Estimates, from a fitted model

Columns: ML-estimated thermal conductivity [W/(cm K)]; ML-estimated θ_D [K]
NaLaZr2O6, 0.024 513
MgSrSiO4, 0.023 538
ZnSnAs1.6P0.4, 0.027 290
CuBiOCl2, 0.0079 213
LiSr0.08Eu0.92Sb, 0.018 230
P4Au3, 0.025 220
LaTlTe2 (I4/mcm), 0.009 148
SrFe7AgO12, 0.045 497
TeF4.2H1.8, 0.010 207
BaGeIn2S6, 0.008 237
AgLaOCl2, 0.009 220
LiBiSeO, 0.011 232
HoGeTe3, 0.011 169
B4.222C0.5N0.5, 0.57 1333
Cr4FeBi2, 0.026 236
BaGa0.92Al0.08AsO, 0.023 286